Surrogate-model predictions

At the estimated HSE06 level, a vacancy of O next to interstitial K in α-quartz SiO2 (remark: shallow levels aren't counted) shows a transition level above valence band (0/-1) of 6.39 eV. According to ML-HSE06, the C_Ce substitutional defect in the first coordination shell of substitutional Zn on the Ce site in ceria (CeO2) (space group Fm-3m) has a binding energy associated with C_Ce(0) + Zn_Ce(0) → C_Ce–Zn_Ce(0) of 1.32 eV.